# Properties predicted by machine learning

Al0.125Ga0.875As/In0.5625Al0.4375As0.75P0.25 heterojunction, coherently strained to (001)-oriented GaAs; ML-HSE06 + SOC (remark: this method failed a lab check); electron barrier from the first layer into the second: 0.05 eV
Al0.6875Ga0.3125As0.75P0.25/Al0.375Ga0.625As heterojunction, coherently strained to (001)-oriented In0.25Al0.75As; ML-HSE06 + SOC (remark: this method failed a lab check); electron barrier from the first layer into the second: 0.08 eV
Ge/In0.375Ga0.625As0.25P0.75 heterojunction, coherently strained to (001)-oriented GaAs; ML-HSE06 + SOC (remark: this method failed a lab check); electron barrier from the first layer into the second: 0.12 eV
In0.0625Al0.9375As0.9375P0.0625/GaAs0.625P0.375 heterojunction, coherently strained to (110)-oriented Si0.46875Ge0.53125; ML-HSE06 + SOC (remark: this method failed a lab check); electron barrier from the first layer into the second: 0.31 eV
GaP0.375Sb0.625/Al0.625Ga0.375As0.5Sb0.5 heterojunction, coherently strained to (110)-oriented GaAs; ML-HSE06 + SOC (remark: this method failed a lab check); electron barrier from the first layer into the second: -0.02 eV
In0.5625Ga0.4375As/Zn0.5Cd0.5Se heterojunction, coherently strained to (001)-oriented InP; ML-HSE06 + SOC (remark: this method failed a lab check); electron barrier from the first layer into the second: 0.28 eV
Zn0.4375Cd0.5625Se/In0.3125Al0.6875As heterojunction, coherently strained to (001)-oriented Zn0.5Cd0.5Se; ML-HSE06 + SOC (remark: this method failed a lab check); electron barrier from the first layer into the second: 0.71 eV
Hg0.5625Zn0.4375Se/AlSb on InP(110); ML-HSE06 + SOC (remark: this method failed a lab check); electron barrier from the first layer into the second: 1.13 eV
Al0.9375In0.0625As/GaP heterojunction, coherently strained to (001)-oriented GaP; ML-HSE06 + SOC (remark: this method failed a lab check); electron barrier from the first layer into the second: 0.50 eV
In0.8125Ga0.1875As/In0.25Ga0.75As0.4375Sb0.5625 on InP(001); ML-HSE06 + SOC (remark: this method failed a lab check); electron barrier from the first layer into the second: 0.53 eV
Al0.875Ga0.125As0.9375Sb0.0625/AlAs0.375P0.625 heterojunction, coherently strained to (110)-oriented GaAs; ML-HSE06 + SOC (remark: this method failed a lab check); electron barrier from the first layer into the second: -0.21 eV
Hg0.4375Cd0.5625Te/CdSe0.375Te0.625 heterojunction, coherently strained to (001)-oriented CdTe; ML-HSE06 + SOC (remark: this method failed a lab check); electron barrier from the first layer into the second: 0.24 eV